Estimated by a model fitted to DFT

| Compound | Symmetry | System | Theory | Result |
|---|---|---|---|---|
| CdTe | - | interstitial P carrying total charge -1, zinc-blende | surrogate r2SCAN | hopping barrier for long-range diffusion 0.77 eV |
| MgO | Fm-3m | Re migration by the interstitial mechanism, rock-salt, charge +2 | ML-predicted HSE06 | rate-limiting migration barrier 1.41 eV |
| GaN | P63mc | interstitial Mn atoms with charge +3, wurtzite | ML-r2SCAN | migration barrier 1.29 eV |
| rock-salt TaC | - | Re on the C site paired with a C vacancy | ML-estimated r2SCAN | hopping barrier for long-range diffusion 4.35 eV |
| YOF | - | Sr_Y–V_Y complex in the -4 charge state, rhombohedral | estimated r2SCAN | migration barrier 2.93 eV |
| In2O3 | Ia-3 | Hf interstitial in the +2 charge state, bixbyite | ML-predicted HSE06 | activation energy for migration 1.95 eV |
| Al2O3 | C2/m | Lu(i)(+3), θ-phase | surrogate r2SCAN | activation energy for migration 1.61 eV |
| zinc-blende GaAs | - | 0 state of P interstitial | ML-r2SCAN | migration barrier 0.78 eV |
| Ge | - | vacancy-assisted Cd on Ge sites (with V_Ge), q = -4, diamond-cubic | ML-estimated r2SCAN | rate-limiting migration barrier 1.52 eV |
| zircon, ZrSiO4 | - | In in interstitial configuration in charge state +1 | estimated HSE06 | diffusion barrier 0.21 eV |
| TiSi2 | Fddd | O_Si + V_Si complex, C54 | ML-r2SCAN | migration barrier 1.05 eV |
| hexagonal La2O3 | - | interstitial Pd with charge +2 | ML-predicted r2SCAN | rate-limiting migration barrier 1.49 eV |
| 4H-SiC | - | Cr interstitial carrying total charge +2 | ML-r2SCAN | migration barrier 3.17 eV |
| hcp Co | - | H_Co + V_Co complex | estimated r2SCAN | migration energy 0.62 eV |
| CaF2 | - | Sc interstitial in the +1 charge state, fluorite-type | ML-estimated HSE06 | migration barrier 1.65 eV |
| zinc-blende GaP | - | Cd(i) [0] | ML-predicted r2SCAN | energy barrier for diffusion (excluding formation) 0.85 eV |
| LiTaO3 | R3c | interstitial Sb diffusion, rhombohedral, charge +5 | ML-estimated r2SCAN | diffusion barrier 3.47 eV |
| WSe2 | - | Br on interstitial sites with charge -1, bulk 2H | estimated r2SCAN | activation energy for migration 1.24 eV |
| SiO2 | P3221 | Re interstitial with charge +2, α-quartz | ML-predicted r2SCAN | hopping barrier for long-range diffusion 1.05 eV |
| Si3N4 | P63/m | vacancy-assisted C on N sites (with V_N) with charge 0, β-phase | estimated r2SCAN | migration barrier 5.04 eV |
| silicon | - | Cd_Si-V_Si pair carrying total charge 0 | ML-predicted HSE06 | migration barrier 1.97 eV |
| ZnSe | - | W_i in the +4 charge state, zinc-blende | ML-estimated r2SCAN | kinetic barrier to long-range diffusion 1.55 eV |
| AlN | P63mc | C_i [0], wurtzite | ML-HSE06 | migration barrier 1.89 eV |
| LaAlO3 | R-3c | Pd interstitial [0], rhombohedral | surrogate r2SCAN | hopping barrier for long-range diffusion 1.16 eV |
| ZnTe | F-43m | mobile interstitial Fe [+2], zinc-blende | estimated r2SCAN | migration barrier 0.58 eV |
| orthorhombic NiSi | - | W on the Ni site paired with a Ni vacancy | ML-predicted r2SCAN | hopping barrier for long-range diffusion 2.68 eV |
| Y3Al5O12 | Ia-3d | +1 state of Br interstitial, garnet | ML-predicted r2SCAN | kinetic barrier to long-range diffusion 1.05 eV |
| zinc-blende BAs | - | diffusing Au interstitials carrying total charge +1 | ML-estimated r2SCAN | energy barrier for diffusion (excluding formation) 1.18 eV |
| ZnO | P63mc | barium migration by the vacancy mechanism, wurtzite, on Zn's site, paired with a vacancy of Zn, charge -2 | ML-HSE06 | migration energy 1.63 eV |
| TiO2 | - | Ta interstitial, q = +5, rutile | ML-predicted HSE06 | kinetic barrier to long-range diffusion 1.38 eV |
| polar orthorhombic HfO2 | - | N_i carrying total charge -1 | ML-HSE06 | activation energy for migration 1.03 eV |
| In0.5Ga0.5As, with In and Ga in alternate (001) planes (the real alloy is mostly random) | - | Fe in interstitial configuration in charge state +3 | ML-estimated r2SCAN | migration barrier 0.76 eV |